Task: estimate the ML-r2SCAN+rVV10 result for Hf0.49Ti0.41Si0.1O2 glass (remark: a learned potential made the glass).
Answer: E 128 GPa

Task: estimate the ML-r2SCAN+rVV10 result for K0.24Si0.06Te0.67Se0.03 glass (remark: a learned potential made the glass).
Answer: E 18 GPa

Task: estimate the ML-r2SCAN+rVV10 result for amorphous Ge33Mo28Zn27Ga12 oxide (remark: a learned potential made the glass).
Answer: E 56 GPa

Q: What does ML-r2SCAN+rVV10 give for La0.6Hf0.18Ta0.12Ti0.1O1.76 glass (remark: a learned potential made the glass)?
A: The E is 93 GPa.